Surrogate-model predictions

* B2 TbZn(100)/cubic ScPt(110): ML-predicted r2SCAN+rVV10 separation work 2.65 J/m²
* cubic Fe(110)/rhombohedral KErTe₂(101̄4): ML-predicted r2SCAN+rVV10 (remark: this method failed a lab check: work of separation) separation work 1.46 J/m²
* Ce(001)/bixbyite-structured Sc₂O₃(110) interface: ML-predicted r2SCAN+rVV10 (remark: this method failed a lab check: a work of adhesion's change between two substrates) ideal work of separation (W_sep) 1.41 J/m²
* cubic CoSi₂(111)/orthorhombic SrSn(001): ML-predicted r2SCAN+rVV10 separation work 1.6 J/m²
* C2/m Hf2Te(100) on Pnma BiF3(010): ML-predicted r2SCAN+rVV10 (remark: this method failed a lab check: work of separation) separation work 1.31 J/m²
* hexagonal YSi₂(112̄0)/hexagonal Cd(0001): ML-predicted r2SCAN+rVV10 separation work 0.98 J/m²
* rhombohedral RbTmS₂(101̄4)/orthorhombic LaYO₃(001): ML-predicted r2SCAN+rVV10 separation work 1.02 J/m²
* bct In(101)/hexagonal Hf(101̄1): ML-predicted r2SCAN+rVV10 separation work 2.89 J/m²
* trigonal Ta₂C(011̄1)/monoclinic Co₂Al₉(101): ML-predicted r2SCAN+rVV10 separation work 3.58 J/m²
* tetragonal CuMnAs(100)/monoclinic Ba₂ZnO₃(010): ML-predicted r2SCAN+rVV10 (remark: this method failed a lab check: work of separation) separation work 0.7 J/m²
* orthorhombic OsAs₂(101)/cubic HfPdSn(100): ML-predicted r2SCAN+rVV10 separation work 2.88 J/m²
* hexagonal Pm(0001)/orthorhombic CoGe₂(110): ML-predicted r2SCAN+rVV10 separation work 3.45 J/m²
* NaCl-type PaAs(100)/tetragonal Cu₂HgSiTe₄(001): ML-predicted r2SCAN+rVV10 (remark: this method failed a lab check: work of separation) separation work 0.94 J/m²
* cubic ZrRh₃(100)/cubic TbHg(100): ML-predicted r2SCAN+rVV10 separation work 4.05 J/m²
* tetragonal WSi₂(001)/body-centered cubic Na(100): ML-predicted r2SCAN+rVV10 separation work 1.54 J/m²
* cubic Rb₂S(110)/tetragonal CuAlSe₂(110): ML-predicted r2SCAN+rVV10 separation work 0.92 J/m²
* tetragonal FePt(001)/cubic MgS(100): ML-predicted r2SCAN+rVV10 (remark: this method failed a lab check: work of separation) separation work 1.44 J/m²
* cubic MgPd(110)/β-Co(111): ML-predicted r2SCAN+rVV10 separation work 3.12 J/m²
* Cr(110)/antifluorite-structured Li₂O(111) interface: ML-predicted r2SCAN+rVV10 (remark: this method failed a lab check: a work of adhesion's change between two substrates) ideal work of separation (W_sep) 0.61 J/m²
* P63/mmc AlTi4N3(0001) on Fm-3m ThSe(100): ML-predicted r2SCAN+rVV10 separation work 2.36 J/m²
* Pm-3m TmIn3(100) on P6/mmm ZrB2(0001): ML-predicted r2SCAN+rVV10 separation work 3.54 J/m²
* body-centered cubic W(110)/L-Mg₂NF(001): ML-predicted r2SCAN+rVV10 (remark: this method failed a lab check: work of separation) separation work 1.52 J/m²
* tetragonal BAsO₄(100)/orthorhombic RuGa₂(010): ML-predicted r2SCAN+rVV10 separation work 0.58 J/m²
* Fm-3m ZrN(100) on F-43m ZnS(100): ML-predicted r2SCAN+rVV10 (remark: this method failed a lab check: work of separation) separation work 1.41 J/m²
* face-centered cubic Al(100)/rhombohedral MgCN₂(011̄2): ML-predicted r2SCAN+rVV10 (remark: this method failed a lab check: work of separation) separation work 0.39 J/m²
* β-DyH₂(111)/A15 Cr₃Si(111): ML-predicted r2SCAN+rVV10 separation work 3.1 J/m²
* orthorhombic Cu₃Ge(100)/3C-Ag(100): ML-predicted r2SCAN+rVV10 separation work 2.16 J/m²
* hexagonal NiAs(101̄0)/triclinic In₄Sn₃O₁₂(001): ML-predicted r2SCAN+rVV10 (remark: this method failed a lab check: work of separation) separation work 0.9 J/m²
* Cmc21 K2S3(100) on P-4m2 AlInAs2(100) [zincblende (110)]: ML-predicted r2SCAN+rVV10 separation work 0.88 J/m²
* P63/mmc Ti(10-11) on Fm-3m CaF2(110): ML-predicted r2SCAN+rVV10 (remark: this method failed a lab check: work of separation) separation work 1.04 J/m²
* Pm-3m YPd3(111) on R-3m Y2C(0001): ML-predicted r2SCAN+rVV10 separation work 2.92 J/m²
* A15 W(100)/cubic ThN(110): ML-predicted r2SCAN+rVV10 separation work 3.52 J/m²